Surrogate-model predictions

LaNi₂(100) on a Ho(10-10) substrate was studied in surrogate r²SCAN+rVV10, where its work of separation equals 2.79 J/m². Mg₂NF(001) on a BaHfN₂(001) substrate was studied in surrogate r²SCAN+rVV10, where its work of separation equals 1.56 J/m². YB₂(10-11) on a RuSb₂(101) substrate was studied in surrogate r²SCAN+rVV10 (remark: this method failed a lab check: work of separation), where its work of separation equals 2.45 J/m². Within surrogate r²SCAN+rVV10, YGa₂(10-11) on a Ga₂Te₅(101) substrate (remark: this method failed a lab check: work of separation) is found to have a work of separation of 1.17 J/m². Within surrogate r²SCAN+rVV10, Zn(0001) on Al₂SiO₅(101) (remark: this method failed a lab check: a work of adhesion's change between two substrates) is found to have a work of separation of 0.34 J/m². Nb₃Pt(111) on a PtTe₂(0001) substrate was studied in surrogate r²SCAN+rVV10, where its work of separation equals 2.68 J/m². Within surrogate r²SCAN+rVV10, Ru(0001) on a SrZnF₄(101) substrate (remark: this method failed a lab check: work of separation) is found to have a work of separation of 0.99 J/m². Within surrogate r²SCAN+rVV10, FeRh(100) on an As₂Te₃(100) substrate (remark: this method failed a lab check: work of separation) is found to have a work of separation of 2.58 J/m².